## Fr2RbRuF6 in Fm-3m
ML-r²SCAN results
DOS effective mass m*_DOS (holes): 25.7 m0

## SrN3Te4 in Fmm2
ML-r²SCAN+rVV10 results
electronic DOS g(E_F): 0.241 per eV per atom